At the ML-r2SCAN, quasi-harmonic to first order level, Y5MgIn3Co2Ir3 (P4/nmm) shows a r²SCAN orientation-averaged coefficient of linear thermal expansion at room temperature of 10.7 10⁻⁶/K.
At the ML-r²SCAN level, the (100) surface of Hf3Mo (Im-3m) shows an electron work function of 3.38 eV.
At the ML-r2SCAN with HSE06 band edges level, O vacancy in Y3NbO7 (R-3m) (remark: further charges may be stable) shows a charge-state transition level (0/-) referenced to the VBM of 3.66 eV.
According to ML-r²SCAN, MoRh6Sn (P4/mmm) has a plasma energy ħω_p of 4.40 eV.
According to ML-r²SCAN, a neutral S vacancy in BeInS(PS4) (Pnma) (S-rich) has an energy of formation of 1.23 eV.
At the ML-r2SCAN and r2SCAN+rVV10 level, Li2ZrGeSe4 (P-1, No. 2) shows an optical permittivity ε<sub>opt</sub> of 10.7.
According to ML-r2SCAN with HSE06 band edges, Ge (111) covered by Y<sub>2</sub>C (remark: this method failed a lab check) has an E<sub>c</sub> − E<sub>F</sub> at the interface of 0.42 eV.
At the ML-r2SCAN on a learned potential's paths level, N vacancy diffusion in Ge<sub>3</sub>N<sub>4</sub> (Pnma, no. 62) (ion charge: -3, path: the easiest) shows a barrier height for migration of 1.38 eV.
At the ML-r²SCAN level, non-crystalline La0.61Al0.32Si0.07Ox (remark: a learned potential made the glass) shows an estimated bandgap energy with band tails included of 4.09 eV.
According to ML-r²SCAN, amorphous tungsten-nitrogen (86 at.% W and 14 at.% N) (remark: a learned potential made the glass) has a gravimetric density of 16.65 g/cm^3.
According to ML-r²SCAN, Y<sub>2</sub>Mn<sub>2</sub>O<sub>7</sub> (Pnma, no. 62) has a CBM effective mass of 1.14 m_e.
According to ML-r2SCAN+rVV10, amorphous LaAs<sub>3</sub> (remark: a learned potential made the glass) has an E<sub>form</sub> of -0.79 eV atom⁻¹.
According to ML-r²SCAN, amorphous nickel-nitrogen (88 at.% Ni and 12 at.% N) (remark: a learned potential made the glass; the modulus is about 15% above a fully relaxed glass's) has a Young's modulus E of 121 GPa.
According to ML-r2SCAN+rVV10 with HSE06 band edges, rhombohedral NaErS<sub>2</sub> (0001) covered by orthorhombic Bi<sub>2</sub>MoO<sub>6</sub> (100), coincidence cell 2 (remark: 4f levels left out) has a valence band discontinuity ΔE<sub>v</sub> (positive if higher in Bi<sub>2</sub>MoO<sub>6</sub>) of -2.13 eV.
At the ML-r²SCAN level, CaZr<sub>5</sub>O<sub>11</sub> (Cmcm, no. 63) shows an effective mass of holes of 3.06 m_e.
According to ML-r2SCAN+rVV10 with HSE06 band edges, monoclinic ZnSiO<sub>3</sub> (110) covered by orthorhombic YAlO<sub>3</sub> (100) has a valence band discontinuity ΔE<sub>v</sub> (positive if higher in YAlO<sub>3</sub>) of 0.37 eV.
According to an ML model of a learned potential, amorphous magnesium-arsenic-tellurium-selenium (10 at.% Mg, 36 at.% As, 43 at.% Te and 11 at.% Se) has a specific mass of 4.98 g/cm^3.
According to ML-r²SCAN, Sr3CaH8 (P63/mmc) has a CBM effective mass of 0.69 m_e.
According to ML-r²SCAN, Ir<sub>2</sub>Ga<sub>3</sub> (I4/mmm, no. 139) has a plasma energy ħω_p of 4.74 eV.
At the ML-HSE level, Cu<sub>2</sub>HgSiSeS<sub>3</sub> (Cm, no. 8) shows an estimated band-gap energy of 1.43 eV.
According to ML-HSE06 with spin-orbit coupling where it matters, averaged at 300 K, over all directions, MgCdTeS (R3m, no. 160) has an average hole effective mass (HSE06) of 0.45 m_e.
According to ML-r2SCAN with HSE06 band edges, an O dopant on a P site (OP) in MnP<sub>4</sub> (P-1, no. 2) (remark: further charges may be stable) has a charge-state transition level (0/-) referenced to the VBM of 1.15 eV.
According to ML-r2SCAN+rVV10 with HSE06 band edges, R-3m PdCoO2(0001) on Fm-3m CrN(100) (remark: this method failed a lab check) has an E<sub>c</sub> − E<sub>F</sub> at the interface of 0.37 eV.
At the ML-HSE level, AlFeCl6 (R-3) shows an estimated band-gap energy of 2.82 eV.